Estimates for ideal, clean interfaces

| compound | theory | work of separation per unit area [J/m^2] |
|---|---|---|
| FePt(001)/Mo2B(211) | ML-estimated r²SCAN+rVV10 | 5.08 |